compound, symmetry, functional, imaginary dielectric function ε_2 (interband only) at 3 eV
AgLaAu2, "P4/mmm, no. 123", ML-r²SCAN, 6.14
BaAu2Zn, "Pmmn, no. 59", ML-r²SCAN, 5.24